# Properties predicted by machine learning

[ML-r2SCAN+rVV10 with HSE06 band edges] hexagonal Sm (0001) contact on monoclinic Cu2SiS3 (010) (remark: this method failed a lab check; 4f levels left out): n-type barrier height = 1.1 eV
[ML-r2SCAN+rVV10 with HSE06 band edges] Pm-3m LaPb3(110) on R3m GeTe(11-20) (remark: this method failed a lab check): n-type barrier height = 0.4 eV
[ML-r2SCAN+rVV10 with HSE06 band edges] hexagonal MoP (10-11) contact on hexagonal YSF (10-10) (remark: this method failed a lab check): n-type barrier height = 0.9 eV
[ML-r2SCAN+rVV10 with HSE06 band edges] tetragonal Sn (110) contact on trigonal AlAsO4 (10-12), lattice match 2 (remark: this method failed a lab check): n-type barrier height = 1.6 eV
[ML-r2SCAN+rVV10 with HSE06 band edges] Fm-3m ThN(110) on Fd-3m Y2Ti2O7(100) (remark: this method failed a lab check): n-type barrier height = 0.4 eV
[ML-r2SCAN+rVV10 with HSE06 band edges] cubic LaS (100) contact on orthorhombic BaTiO3 (100) (remark: this method failed a lab check): n-type barrier height = 0.2 eV
[ML-r2SCAN+rVV10 with HSE06 band edges] cubic Au (111) contact on rhombohedral GaGeTe (0001) (remark: this method failed a lab check): n-type barrier height = 0.4 eV
[ML-r2SCAN+rVV10 with HSE06 band edges] tetragonal Zr5Te4 (100) contact on cubic AlAs (100) (remark: this method failed a lab check): n-type barrier height = 0.8 eV
[ML-r2SCAN+rVV10 with HSE06 band edges] cubic SrTl (100) contact on cubic SrS (100) (remark: this method failed a lab check): n-type barrier height = 0.8 eV
[ML-r2SCAN+rVV10 with HSE06 band edges] hexagonal Ti2GaC (10-10) contact on rhombohedral Al2O3 (0001) (remark: this method failed a lab check): n-type barrier height = 3.9 eV
[ML-r2SCAN+rVV10 with HSE06 band edges] cubic NdHg (100) contact on cubic Si (111), lattice match 2 (remark: this method failed a lab check; 4f levels left out): n-type barrier height = 0.4 eV
[ML-r2SCAN+rVV10 with HSE06 band edges] tetragonal RuO2 (100) contact on rhombohedral GeTe (11-20) (remark: this method failed a lab check): n-type barrier height = 0.7 eV
[ML-r2SCAN+rVV10 with HSE06 band edges] hexagonal PtSb (10-11) contact on rhombohedral CuGaO2 (01-12) (remark: this method failed a lab check): n-type barrier height = 1.1 eV
[ML-r2SCAN+rVV10 with HSE06 band edges] P-62m TaN(10-11) on Fm-3m CaS(100) (remark: this method failed a lab check): n-type barrier height = 0.8 eV
[ML-r2SCAN+rVV10 with HSE06 band edges] trigonal Sc2C (0001) contact on hexagonal AcCl3 (10-10) (remark: this method failed a lab check): n-type barrier height = 1.0 eV
[ML-r2SCAN+rVV10 with HSE06 band edges] cubic HoS (100) contact on orthorhombic Na2PtO2 (011) (remark: this method failed a lab check; 4f levels left out): n-type barrier height = 0.7 eV
[ML-r2SCAN+rVV10 with HSE06 band edges] tetragonal Nb4N5 (100) contact on tetragonal CuGaTe2 (110) (remark: this method failed a lab check): n-type barrier height = 0.8 eV
[ML-r2SCAN+rVV10 with HSE06 band edges] orthorhombic PdSi (101) contact on rhombohedral LaOF (0001), lattice match 2 (remark: this method failed a lab check): n-type barrier height = 3.2 eV
[ML-r2SCAN+rVV10 with HSE06 band edges] cubic TmTl (100) contact on cubic BaSnO3 (100) (remark: this method failed a lab check; 4f levels left out): n-type barrier height = -0.9 eV
[ML-r2SCAN+rVV10 with HSE06 band edges] P21/m MoTe2(001) on F-43m BP(110) (remark: this method failed a lab check): n-type barrier height = 1.0 eV
[ML-r2SCAN+rVV10 with HSE06 band edges] Pbcn FeAl3Si2(100) on P-3m1 MgO2H2(0001) (remark: this method failed a lab check): n-type barrier height = 3.3 eV
[ML-r2SCAN+rVV10 with HSE06 band edges] tetragonal MnPd (101) contact on SiC (110) [F-43m] (remark: this method failed a lab check): n-type barrier height = 0.7 eV
[ML-r2SCAN+rVV10 with HSE06 band edges] monoclinic NbSe3 (001) contact on tetragonal CaGeN2 (110) (remark: this method failed a lab check): n-type barrier height = 2.7 eV
[ML-r2SCAN+rVV10 with HSE06 band edges] hexagonal Zr (10-10) contact on tetragonal SrWO4 (001) (remark: this method failed a lab check): n-type barrier height = 0.9 eV